At the ML-r2SCAN+rVV10 level, a-(Li2O)0.316(ZnO)0.592(ZrO2)0.092 (remark: a learned potential made the glass) shows an energy of formation from the elements of -2.02 eV per atom. According to ML-r2SCAN+rVV10, amorphous Sr34In10Se56 (remark: a learned potential made the glass) has an energy of formation from the elements of -1.41 eV per atom.